{"formula": "Pt2Ga3/GaN(10-10) Schottky contact", "xc": "ML-DFT-r2SCAN", "specific interface energy γ_i [J/m^2]": 1.29}
{"formula": "Sn/InP(110) Schottky contact", "xc": "ML-DFT-r2SCAN", "specific interface energy γ_i [J/m^2]": 0.44}
{"formula": "RhSi/4H-SiC(000-1) Schottky contact", "xc": "ML-DFT-r2SCAN", "specific interface energy γ_i [J/m^2]": 1.76}
{"formula": "Ti3Rh5/AlSb(110) Schottky contact", "xc": "ML-DFT-r2SCAN", "specific interface energy γ_i [J/m^2]": 0.36}
{"formula": "ScRu on CdS(10-10)", "xc": "ML-DFT-r2SCAN", "specific interface energy γ_i [J/m^2]": -1.11}
{"formula": "NbGa3 on Si(111)", "xc": "ML-DFT-r2SCAN", "specific interface energy γ_i [J/m^2]": 1.12}
{"formula": "Cr3Ga/CdZnTe2(001) Schottky contact", "xc": "ML-DFT-r2SCAN", "specific interface energy γ_i [J/m^2]": 1.62}
{"formula": "ErS on ZnO(0001)", "xc": "ML-DFT-r2SCAN", "specific interface energy γ_i [J/m^2]": -3.27}
{"formula": "WRh3/Si(110) Schottky contact, with segregated Zn", "xc": "ML-DFT-r2SCAN", "specific interface energy γ_i [J/m^2]": -0.50}
{"formula": "Ti5Ge3 on InGaP2(001)", "xc": "ML-DFT-r2SCAN", "specific interface energy γ_i [J/m^2]": -0.08}
{"formula": "TaB2/Si(001) Schottky contact", "xc": "ML-DFT-r2SCAN", "specific interface energy γ_i [J/m^2]": 1.42}
{"formula": "CrB/BAs(001) Schottky contact", "xc": "ML-DFT-r2SCAN", "specific interface energy γ_i [J/m^2]": 2.37}
{"formula": "ScIr2/Si(111) Schottky contact", "xc": "ML-DFT-r2SCAN", "specific interface energy γ_i [J/m^2]": -0.55}
{"formula": "PtSn4/AlSb(001) Schottky contact", "xc": "ML-DFT-r2SCAN", "specific interface energy γ_i [J/m^2]": 0.45}
{"formula": "Ti2Ga3/AlAs(001) Schottky contact", "xc": "ML-DFT-r2SCAN", "specific interface energy γ_i [J/m^2]": 0.88}
{"formula": "Ni2Ga3/ZnTe(001) Schottky contact", "xc": "ML-DFT-r2SCAN", "specific interface energy γ_i [J/m^2]": 1.13}
{"formula": "PtSi on AlN(000-1)", "xc": "ML-DFT-r2SCAN", "specific interface energy γ_i [J/m^2]": 1.54}
{"formula": "PdSi/c-BN(001) Schottky contact", "xc": "ML-DFT-r2SCAN", "specific interface energy γ_i [J/m^2]": 3.87}
{"formula": "AuCu/4H-SiC(0001) Schottky contact", "xc": "ML-DFT-r2SCAN", "specific interface energy γ_i [J/m^2]": 1.59}
{"formula": "Ti3AlC2/Ga2AsSb(001) Schottky contact", "xc": "ML-DFT-r2SCAN", "specific interface energy γ_i [J/m^2]": -0.70}
{"formula": "Tb on 4H-SiC(000-1)", "xc": "ML-DFT-r2SCAN", "specific interface energy γ_i [J/m^2]": 0.80}
{"formula": "CoAl/CdS(000-1) Schottky contact", "xc": "ML-DFT-r2SCAN", "specific interface energy γ_i [J/m^2]": 0.78}
{"formula": "AuIn2/4H-SiC(000-1) Schottky contact", "xc": "ML-DFT-r2SCAN", "specific interface energy γ_i [J/m^2]": 1.90}
{"formula": "ScSi/β-Ga2O3(-201) Schottky contact", "xc": "ML-DFT-r2SCAN", "specific interface energy γ_i [J/m^2]": -4.48}
{"formula": "HfGe2 on O-terminated diamond(001)", "xc": "ML-DFT-r2SCAN", "specific interface energy γ_i [J/m^2]": -4.47}
{"formula": "Er3Si5/N-terminated diamond(111) Schottky contact", "xc": "ML-DFT-r2SCAN", "specific interface energy γ_i [J/m^2]": 3.31}
{"formula": "Hf/InGaP2(001) Schottky contact", "xc": "ML-DFT-r2SCAN", "specific interface energy γ_i [J/m^2]": -1.38}
{"formula": "Er5Si3 on Si(001), with segregated Mg", "xc": "ML-DFT-r2SCAN", "specific interface energy γ_i [J/m^2]": 0.59}
{"formula": "CuS2/Ge(001) Schottky contact", "xc": "ML-DFT-r2SCAN", "specific interface energy γ_i [J/m^2]": -0.02}
{"formula": "LaSe/AlGaAs2(001) Schottky contact", "xc": "ML-DFT-r2SCAN", "specific interface energy γ_i [J/m^2]": 0.32}
{"formula": "PtGa2/β-Ga2O3(-201) Schottky contact", "xc": "ML-DFT-r2SCAN", "specific interface energy γ_i [J/m^2]": 1.20}
{"formula": "Hf5Ge3/F-terminated diamond(111) Schottky contact", "xc": "ML-DFT-r2SCAN", "specific interface energy γ_i [J/m^2]": -4.17}